Surrogate-model predictions

At the ML-predicted DFT (r2SCAN) level, diffusion of the F(O)-V(O) complex in rutile titanium dioxide (charge state +3) shows a migration barrier of 1.1 eV. According to ML-DFT (r2SCAN), W migration by the interstitial mechanism in GeO2 [P3121] (α-quartz, charge +3) has a migration barrier of 1.48 eV. According to surrogate DFT (r2SCAN), diffusion of the Mo(Si)-V(Si) complex in fluorite-type cobalt disilicide has a migration barrier of 2.1 eV. According to ML-predicted hybrid DFT (HSE06), diffusion of the W(In)-V(In) complex in zinc-blende indium phosphide (charge state 0) has a migration barrier of 2.3 eV. At the ML-estimated DFT (r2SCAN) level, P(i) diffusion in 3C-silicon carbide (charge state +1) shows a migration barrier of 1.94 eV. At the surrogate DFT (r2SCAN) level, As(i) diffusion in bixbyite scandia (charge state +5) shows a migration barrier of 2.12 eV. At the ML-predicted DFT (r2SCAN) level, In(i) diffusion in β-silicon nitride (charge state +3) shows a migration barrier of 0.17 eV. At the ML-estimated hybrid DFT (HSE06) level, Fe migration by the interstitial mechanism in YOF [R-3m] (rhombohedral, charge +3) shows a migration barrier of 2.21 eV. At the ML-DFT (r2SCAN) level, C migration by the interstitial mechanism in In2O3 [Ia-3] (bixbyite, charge 0) shows a migration barrier of 1.93 eV. At the estimated DFT (r2SCAN) level, Ta(i) diffusion in fluorite-type calcium fluoride (charge state +2) shows a migration barrier of 1.97 eV. At the ML-estimated DFT (r2SCAN) level, diffusion of the Y(Hf)-V(Hf) complex in polar orthorhombic hafnia (charge state -5) shows a migration barrier of 2.87 eV. At the ML-predicted DFT (r2SCAN) level, diffusion of the C(N)-V(N) complex in orthorhombic disilicon dinitride oxide (charge state +2) shows a migration barrier of 3.95 eV. At the ML-estimated hybrid DFT (HSE06) level, As migration by the interstitial mechanism in ZrSiO4 [I41/amd] (zircon-type, charge +3) shows a migration barrier of 1.34 eV. At the ML-hybrid DFT (HSE06) level, Pd(i) diffusion in orthorhombic yttrium fluoride (charge state 0) shows a migration barrier of 0.68 eV. According to ML-predicted DFT (r2SCAN), Cr(i) diffusion in rock-salt magnesium oxide (charge state +2) has a migration barrier of 0.7 eV. At the ML-estimated DFT (r2SCAN) level, Sc(i) diffusion in cuprite copper(I) oxide (charge state +1) shows a migration barrier of 0.46 eV. According to estimated hybrid DFT (HSE06), In migration by the interstitial mechanism in SnO2 [P42/mnm] (rutile, charge +1) has a migration barrier of 0.57 eV. At the ML-predicted DFT (r2SCAN) level, N(i) diffusion in zircon-type hafnium silicate (charge state +1) shows a migration barrier of 2.03 eV. According to ML-estimated DFT (r2SCAN), diffusion of the P(Ti)-V(Ti) complex in rock-salt titanium carbide has a migration barrier of 4.54 eV. At the ML-hybrid DFT (HSE06) level, As(i) diffusion in wurtzite zinc oxide (charge state -1) shows a migration barrier of 0.97 eV. At the ML-estimated DFT (r2SCAN) level, N(i) diffusion in monoclinic zirconium dioxide (charge state -1) shows a migration barrier of 2.01 eV. According to surrogate DFT (r2SCAN), Sb(i) diffusion in zinc-blende cadmium telluride (charge state +3) has a migration barrier of 1 eV. According to estimated DFT (r2SCAN), W migration by the interstitial mechanism in Al2O3 [C2/m] (θ-phase, charge +6) has a migration barrier of 2.72 eV. At the surrogate DFT (r2SCAN) level, P(i) diffusion in α-quartz silica (charge state 0) shows a migration barrier of 1.05 eV. According to surrogate DFT (r2SCAN), Cr(i) diffusion in zinc-blende boron arsenide (charge state +1) has a migration barrier of 2.04 eV. According to surrogate hybrid DFT (HSE06), Cu(i) diffusion in bixbyite yttria (charge state -1) has a migration barrier of 0.98 eV. According to ML-estimated DFT (r2SCAN), diffusion of the Ga(Si)-V(Si) complex in orthorhombic nickel monosilicide has a migration barrier of 1.69 eV. At the ML-predicted DFT (r2SCAN) level, Zr(i) diffusion in wurtzite beryllium oxide (charge state +2) shows a migration barrier of 1.5 eV. According to surrogate hybrid DFT (HSE06), Re migration by the vacancy mechanism in ZnS [F-43m] (zinc-blende, on Zn's site, paired with a vacancy of Zn, charge -2) has a migration barrier of 1.75 eV. At the surrogate DFT (r2SCAN) level, diffusion of the Hf(Ta)-V(Ta) complex in WC-type tantalum nitride shows a migration barrier of 4.21 eV. At the ML-predicted DFT (r2SCAN) level, Si(i) diffusion in zinc-blende aluminum arsenide (charge state 0) shows a migration barrier of 0.98 eV. At the ML-predicted hybrid DFT (HSE06) level, diffusion of the Se(O)-V(O) complex in garnet YAG (charge state +2) shows a migration barrier of 2.25 eV.